Source of all values: a machine-learned model estimating the named method's output, not calculations or measurements. Some random noise has been added.

For a Fe–Cr defect pair (Fe(i)–Cr(Ge)) in zinc-blende Si0.5Ge0.5 (chemically ordered alloy), we find the estimated HSE06 binding energy (positive if they attract) (between neutral defects) to be about 2.0 eV.
The incremental binding energy (separate cluster and interstitial minus the combined complex, all neutral) that estimated HSE06 assigns to the vacancy-centred Si2V cluster in diamond-cubic Ge (Fd-3m) after capturing the Au_i defect is 5.4 eV.
In the case of the Ga2Al2V complex in diamond cubic silicon (Fd-3m), the vacancy-dopant cluster binding energy (amount by which the neutral cluster lies below all its isolated neutral parts) from estimated HSE06 is 4.87 eV.
In this work, the pair binding energy for neutral pair from neutral constituents (isolated defects minus complex) for a Ru atom occupying a Ge lattice site adjacent to a Ru atom occupying a Ge lattice site in zinc blende SiGe (modeled as an ordered alloy) at the estimated HSE06 level is about 0.2 eV.
With exchange and correlation described by estimated HSE06, the incremental interstitial binding energy for the defect in diamond cubic Si (Fd-3m) made by adding a single scandium interstitial to the B4V cluster (remark: all defects neutral) is 4.13 eV.
